Estimated by a model fitted to DFT

| Formula | Method | Remark | Result |
|---|---|---|---|
| ScAl3 (110) grown on Ti (10-10) | ML-estimated r2SCAN+rVV10 | - | ideal work of separation (W_sep) 3.4 J/m^2 |
| YSb (100) grown on BaF2 (111) | ML-estimated r2SCAN+rVV10 | this method failed a lab check: work of separation | ideal work of separation (W_sep) 0.66 J/m^2 |
| Y3Ge4 (001) grown on Ba2Nb5O9 (001) | ML-estimated r2SCAN+rVV10 | - | ideal work of separation (W_sep) 1.46 J/m^2 |
| P63mc Ru7B3(0001) on R-3m GeSb2Te4(0001) | ML-estimated r2SCAN+rVV10 | this method failed a lab check: work of separation | ideal work of separation (W_sep) 2.48 J/m^2 |
| Gd2BiO2 (001) grown on CuRhO2 (10-14) | ML-estimated r2SCAN+rVV10 | this method failed a lab check: work of separation | ideal work of separation (W_sep) 3.8 J/m^2 |
| Pt3Ge2 (100) grown on HfTe2 (0001) | ML-estimated r2SCAN+rVV10 | - | ideal work of separation (W_sep) 1.07 J/m^2 |
| PbSb2O6 (10-12) grown on BeSe (100) | ML-estimated r2SCAN+rVV10 | - | ideal work of separation (W_sep) 2.16 J/m^2 |
| OsSb2 (101) grown on MgAl2C2 (10-11) | ML-estimated r2SCAN+rVV10 | - | ideal work of separation (W_sep) 1.31 J/m^2 |
| Os (0001) on top of Ni2B (112) | ML-estimated r2SCAN+rVV10 | this method has passed no lab check, and failed one on pairs that react | separation work 4.82 J/m^2 |
| LaCu2 (10-11) grown on LiO (0001) | ML-estimated r2SCAN+rVV10 | this method failed a lab check: work of separation | ideal work of separation (W_sep) 5.26 J/m^2 |
| TiSe (10-10) grown on MgWO4 (11-1) | ML-estimated r2SCAN+rVV10 | this method failed a lab check: work of separation | ideal work of separation (W_sep) 1.13 J/m^2 |
| Au (100) grown on As2Te3 (100) | ML-estimated r2SCAN+rVV10 | this method failed a lab check: work of separation | ideal work of separation (W_sep) 0.73 J/m^2 |
| Pnma Ru4Si3(001) on P212121 GeF2(100) | ML-estimated r2SCAN+rVV10 | this method failed a lab check: work of separation | ideal work of separation (W_sep) 1.43 J/m^2 |
| ScAl3 (100) grown on Ca4As2O (001) | ML-estimated r2SCAN+rVV10 | this method failed a lab check: work of separation | ideal work of separation (W_sep) 0.88 J/m^2 |
| CuZn (110) on top of Ti-terminated TiB2 (0001) | ML-estimated r2SCAN+rVV10 | this method has passed no lab check, and failed one on pairs that react | separation work 4.1 J/m^2 |
| P4/mbm Ta3B2(100) on C2/c BiO2(111) | ML-estimated r2SCAN+rVV10 | this method failed a lab check: work of separation | ideal work of separation (W_sep) 6.03 J/m^2 |